Crystal; Symmetry; System; Method; Remark; Result
monoclinic Sn6Se5; C2/m, monoclinic; -; ML-r²SCAN+rVV10; -; bulk modulus 41.1 GPa
Sr(NO3)2; Pa-3; -; ML-r2SCAN meta-GGA; -; hole mass 13.3 m_e
orthorhombic In2ScRh; Pbam, orthorhombic; -; ML-r²SCAN+rVV10; -; bulk modulus 107 GPa
V2Al2C; R-3m; (10-14) surface; ML-DFT (PBEsol); -; surface energy 2.01 J/m2
rhombohedral AlY3O6(11-20) surface; R-3, rhombohedral; from the bulk band edges; ML-r2SCAN meta-GGA; -; ionization energy 4.95 eV
trigonal PdEuSbO6; P-31c, trigonal; -; ML-r2SCAN meta-GGA; -; mean electron effective mass 17.8 m_e
cubic VInBa2O6; Fm-3m, cubic; -; ML-r²SCAN, quasi-harmonic to first order; -; mean linear thermal expansion at 300 K by r2SCAN 11.6 10⁻⁶/K
monoclinic ZnMg2Rb2O4; P21, monoclinic; -; ML-r²SCAN+rVV10; -; formation energy -2.15 eV/atom
TaLaNi glass (atomic ratio Ta:La:Ni = 61:23:16); -; -; ML-r2SCAN meta-GGA; a learned potential made the glass; formation energy 0.15 eV/atom
hexagonal AgEu4Rb3Sb4; P63/mmc, hexagonal; -; ML-DFT (PBEsol); -; phonon-limited resistivity at 300 K 79 μΩ cm
orthorhombic NiMnSc(011) surface; Imma, orthorhombic; -; ML-r2SCAN meta-GGA; -; work function 3.15 eV
monolayer WSi2N4 on Ag(111); -; -; ML-r²SCAN+rVV10; -; unrelaxed work of separation 0.45 J/m²
orthorhombic BiSnInCa(001) surface; Pmmm, orthorhombic; -; ML-DFT (PBEsol); -; surface energy 0.53 J/m2
cubic SnTiCa2O6; Fm-3m, cubic; -; ML-HSE06 hybrid DFT; -; estimated band gap 4.74 eV
As3O2S3; I4/mmm; -; ML-r²SCAN+rVV10; -; bulk modulus 47.8 GPa
tetragonal Ni12VSb3; P4/mmm, tetragonal; -; ML-DFT (PBEsol); -; bulk modulus 204 GPa
Ge0.75Si0.25/Ga0.6875In0.3125As, pseudomorphic on GaAs(110); -; -; ML-HSE06+SOC; this method failed a lab check; hole barrier from the first layer into the second 0.24 eV
orthorhombic In2PtBa; Cmcm, orthorhombic; -; ML-r2SCAN meta-GGA; -; shear modulus 24.7 GPa
tetragonal PdThSiO; P4/nmm, tetragonal; -; ML-DFT (PBEsol); -; shear modulus 58 GPa
ErPSe4; P-1; -; ML-r²SCAN+D4; -; bulk modulus 19.8 GPa
ZnSe0.6875Te0.3125/MgS0.5Se0.25Te0.25 on InAs0.625P0.375(001); -; -; ML-HSE06+SOC; this method failed a lab check; hole barrier from the first layer into the second 0.83 eV
Ba2PdP2; C2/m; (001) surface; ML-RPBE; -; adsorption energy of Cl by RPBE -2.00 eV
tetragonal Ga2Ru2YC; P4/mmm, tetragonal; -; ML-r2SCAN meta-GGA; -; shear modulus 96 GPa
TaTi3N5; Cm; (100) surface; ML-DFT (PBEsol); -; surface energy 1.51 J/m2